Machine-learning estimates for materials that may not exist (not calculations).

| crystal | symmetry | theory | modulus of rigidity (G) [GPa] |
|---|---|---|---|
| In3NbS6 | No. 8 | ML-r2SCAN+rVV10 | 23.4 |
| BeAlTiS3(BS3) | No. 146 | ML-r2SCAN+U | 26.6 |
| Bi2AlCO8 | No. 10 | ML-r2SCAN+U | 61 |
| CsK2PuO5 | No. 71 | ML-r2SCAN+U | 23.8 |